Calculated results with some random noise added

When Al on Hf's site next to Nb on Hf's site in monoclinic HfO2 in P21/c is calculated with approximate HSE06, the association energy for Al<sub>Hf</sub><sup>0</sup> + Nb<sub>Hf</sub><sup>+</sup> ⇌ (Al<sub>Hf</sub>-Nb<sub>Hf</sub>)<sup>+</sup> (positive = bound) is -0.09 eV.